{"compound": "a-Ge23As31Ga18Se28", "method": "ML-r2SCAN+rVV10", "remark": "a learned potential made the glass", "formation energy E_f [eV per atom]": -0.2}
{"compound": "a-Sb57Te36Se7", "method": "ML-r2SCAN+rVV10", "remark": "a learned potential made the glass", "formation energy E_f [eV per atom]": 0.0}
{"compound": "amorphous Mo80Al20 oxide", "method": "ML-r2SCAN+rVV10", "remark": "a learned potential made the glass", "formation energy E_f [eV per atom]": -2.4}
{"compound": "amorphous Pd67Si33 alloy", "method": "ML-DFT-r2SCAN", "remark": "a learned potential made the glass", "formation energy E_f [eV per atom]": -0.5}
{"compound": "amorphous B61Si16Al12La11 oxide", "method": "ML-r2SCAN+rVV10", "remark": "a learned potential made the glass", "formation energy E_f [eV per atom]": -2.8}
{"compound": "amorphous Ti63Zr23Mg14 oxide", "method": "ML-r2SCAN+rVV10", "remark": "a learned potential made the glass", "formation energy E_f [eV per atom]": -3.4}
{"compound": "amorphous 84.4ZrO2–15.6Bi2O3 (mol%)", "method": "ML-r2SCAN+rVV10", "remark": "a learned potential made the glass", "formation energy E_f [eV per atom]": -3.1}
{"compound": "amorphous Si67Ti33 oxide", "method": "ML-r2SCAN+rVV10", "remark": "a learned potential made the glass", "formation energy E_f [eV per atom]": -3.0}
{"compound": "amorphous 30.9Nb2O5–52.9ZrO2–16.2Al2O3 (mol%)", "method": "ML-r2SCAN+rVV10", "remark": "a learned potential made the glass", "formation energy E_f [eV per atom]": -3.2}
{"compound": "amorphous 33.3In2O3–30.7ZnO–29.3SnO2–6.7SiO2 (mol%)", "method": "ML-r2SCAN+rVV10", "remark": "a learned potential made the glass", "formation energy E_f [eV per atom]": -1.8}
{"compound": "a-Zr0.61Ca0.22B0.17O1.051N0.429", "method": "ML-r2SCAN+rVV10", "remark": "a learned potential made the glass", "formation energy E_f [eV per atom]": -2.8}
{"compound": "amorphous Zr54Mo26Ga12Si8 alloy", "method": "ML-DFT-r2SCAN", "remark": "a learned potential made the glass", "formation energy E_f [eV per atom]": -0.2}